Predictions of a model fitted to DFT for known or invented materials (not calculations):

ML-r²SCAN run on TiTeO5 (P21/c) finished: high-frequency dielectric constant ε∞ (r2SCAN) = 4.91
ML-r²SCAN run on InAl3S6 (Cmc21) finished: high-frequency dielectric constant ε∞ (r2SCAN) = 4.94
ML-HSE06 run on PdGeRuO6 (I4/m) finished: ε∞ = 7.19
ML-r²SCAN run on FrAg (Fm-3m) finished: high-frequency dielectric constant ε∞ (r2SCAN) = 5.27
ML-r²SCANh run on Sr3SeO6 (R-3) finished: ε∞ = 3.22
ML-r²SCAN run on BeCdS2 (I-42d) finished: ε∞ = 5.37
ML-r²SCAN run on CsTiON (C2) finished: high-frequency dielectric constant ε∞ (r2SCAN) = 4.50
ML-HSE06 run on Sn4Se3S (Pm) finished: ε∞ = 13.7
ML-r²SCAN+U and HSE06 run on ScB2S4 (Ima2) finished: ε∞ = 6.13
ML-r²SCAN and r²SCAN+rVV10 run on ordered CdTe0.25Se0.75 (R3m) finished: ε∞ = 6.94
ML-HSE06 run on CsGdZnS3 (Cmcm) finished: ε∞ = 4.37
ML-HSE06 run on La2Sn2O7 (Cmc21) finished: ε∞ = 4.00
ML-HSE06 run on Li4Pa2NbSbO12 (R-3) finished: ε∞ = 4.15
ML-HSE06 run on Mg3Sc4N6 (R-3m) finished: ε∞ = 6.68
ML-HSEsol run on ordered Mg0.75Hg0.25S (R-3m) finished: ε∞ = 5.83
ML-HSE06 run on Sr3ZnHgO5 (P312) finished: ε∞ = 3.69